Approximate values: calculated results with some random noise added.

Estimated charge-state transition level (0/−1) under the CBM for the In–Sr complex (In_Hf–Sr_Hf) in m-HfO2 (remark: the host may rearrange around In_Hf–Sr_Hf(0); the host may rearrange around In_Hf–Sr_Hf(-1)) (approximate DFT-HSE06): 4.9 eV.
The table lists the approximate DFT-HSE06 charge-state transition level (−1/−3) referenced to the VBM for a F substitutional on O (F_O) in wurtzite BeO (remark: some electrons of F_O(-3) may be the host's own) as about 8.6 eV.
The approximate DFT-HSE06 functional places the metastable charge-state transition level (+1/0) referenced to the VBM for the Ti–O complex (Ti_Ga–O_i) in monoclinic Ga2O3 at 3.55 eV.
This section concerns cubic Lu2O3(110) covered by antiperovskite Sr3BiN(110), whose ΔEc (Sr3BiN relative to Lu2O3) in approximate r²SCAN+rVV10 with HSE06 band edges is -0.65 eV.
For an interstitial H atom (H_i) in ZnSe, we find the approximate DFT-HSE06 charge-state transition level (+1/−1) referenced to the VBM to be 1.85 eV.
In approximate DFT-HSE06, the charge-state transition level (+1/0) under the CBM associated with the Al–C complex (Al_Si–C_Si) in alpha-quartz SiO2 (P3_221, #154) is 7.14 eV.
Going by approximate r²SCAN+rVV10 with HSE06 band edges, the ΔEc (PdSe2 relative to MoTeS) for monolayer PdSe2 stacked on monolayer MoTeS should be about 1.25 eV.
Question: For Zr on Al's site next to a vacancy of N in wurtzite AlN (P63mc), what is the charge-state transition level (+3/+2) under the CBM in approximate DFT-HSE06? Answer: about 4.8 eV.
Within the approximate DFT-HSE06 approximation, the binding energy of the complex (EF = Ev + Eg/2, > 0 is attractive) for the Ge–Y complex (Ge_Al–Y_Al) in AlN takes the value -0.05 eV.
The approximate DFT-HSE06 prediction for the binding energy of the complex (neutral pair from neutral constituents, > 0 is attractive) of the Cl–Fe complex (Cl_O–Fe_Ga) in β-Ga2O3 (C2/m, #12) is 1.6 eV.
The approximate r²SCAN+rVV10 with HSE06 band edges functional places the barrier height ΦBn for monolayer GaSe supported on Ti(10-11) (remark: the sheet didn't stay whole; this method failed a lab check: a barrier's change between two contacts, against spectra) at about 1.1 eV.
The approximate r²SCAN+rVV10 with HSE06 band edges data give the ΔEc (WTeS relative to WTeSe) for monolayer WTeS stacked on monolayer WTeSe as about -0.32 eV.
For the Ge–vacancy pair moving on the Ga sublattice in GaAs (2- charge state), approximate DFT-HSE06 gives the E_mig for 3D diffusion as 2.3 eV.
Estimated ΔEc (Sr0.5Ca0.5HfO3 relative to LaAl0.5Sc0.5O3) for LaAl0.5Sc0.5O3/Sr0.5Ca0.5HfO3 on Sr0.5Ca0.5HfO3(001) (remark: this method failed a lab check: barrier for electrons) (approximate dielectric-dependent hybrid with spin–orbit coupling): -0.28 eV.
Evaluating the segregation free energy at grain boundaries (ΔF_seg) for the Ta host with Nb solute at T = 900 K with approximate DFT-r2SCAN gives about -0.2 eV.
Based on approximate HSE06 with spin–orbit coupling, the energy change on segregation from the bulk for the boron dopant replacing silicon at site 3 of plane 1, next to 2 Ti, 2 Ge and 2 Si atoms, at the interface between Si0.5Ge0.5 and amorphous Ti0.33(Si,Ge)0.67 (sample 4) is estimated at -0.50 eV.
The approximate DFT-HSE06 functional places the binding energy of the complex (neutral pair from neutral constituents, > 0 is attractive) for the Li–H complex (Li_Zn–H_i) in ZnSe at 2.5 eV.
